These calculated values have been blurred a little, so none is exact.

Next is sulfur replacing silicon at site 3 (surrounded by 1 Hf and 4 Si) in atomic plane 1 of sample 4 of an amorphous Hf₀.₅₀Si₀.₅₀ contact on silicon, where approximate HSE06 + spin-orbit coupling puts the segregation energy from the bulk at about -1.49 eV.
Here the segregation energy from the bulk for the P dopant occupying Si site 2 in layer 3 of an amorphous Ti₀.₆₂(Si,Ge)0.38 contact to Si₀.₅Ge₀.₅ (2 Ge and 2 Si nearest neighbors, sample 1) is given by approximate r2SCAN (VASP, unrelaxed) as about -0.71 eV.
The approximate r2SCAN (VASP, relaxed) value of the segregation energy from the bulk for S for Si in the film (site 5, with 6 Ti and 2 Si as neighbours) at a contact of amorphous Ti0.50Si0.50 on Si, sample 6 is about -2.30 eV.
The table lists the approximate r2SCAN (VASP, unrelaxed) segregation energy from the bulk for Ga for Si in plane 4 (site 1, with 1 Ge and 3 Si as neighbours) at a contact of amorphous Ti0.33(Si,Ge)0.67 on Si0.5Ge0.5, sample 4 as -0.33 eV.
Evaluating the segregation energy from the bulk for Sb for Si in the film (site 11, with 7 Ti and 3 Si as neighbours) at a contact of amorphous Ti0.50(Si,Ge)0.50 on Si0.5Ge0.5, wide sample 3 with approximate r2SCAN (VASP, relaxed) gives -1.2 eV.
For reference, the approximate HSE06 (Ansatz, unrelaxed, k points: 2) segregation energy from the bulk for Ga for Si in plane 1 (site 2, with 3 Co and 4 Si as neighbours) at a contact of amorphous Co0.50Si0.50 on Si, sample 1 is -0.6 eV.
For the P-on-Si substitution with 6 Ti and 2 Si neighbours in the film of the a-Ti₀.₅₀Si₀.₅₀-on-Si contact (site 13, sample 6), the segregation energy from the bulk at the approximate HSE06 + spin-orbit coupling level of theory is -0.93 eV.
The short answer is that the approximate HSE06 (VASP, unrelaxed, k points: 2, spin orbit: False) segregation energy from the bulk for Sn_Si at the a-Mo₀.₃₃Si₀.₆₇/Si contact (plane 4, site 1, 4 Si neighbours, sample 3) is 0.32 eV.
The approximate r2SCAN (VASP, unrelaxed, k points: 4) data give the segregation energy from the bulk for the Al dopant occupying Si site 1 in layer 4 of an amorphous Ti₀.₅₀(Si,Ge)0.50 contact to Si₀.₅Ge₀.₅ (2 Ge and 2 Si nearest neighbors, sample 14) as -0.1 eV.
The value we adopt for the approximate HSE06 + spin-orbit coupling segregation energy from the bulk of Sb for Ge in the film (site 4, with 1 Ti, 3 Ge and 1 Si as neighbours) at a contact of amorphous Ti0.50(Si,Ge)0.50 on Si0.5Ge0.5, wide sample 8 is -1.67 eV.
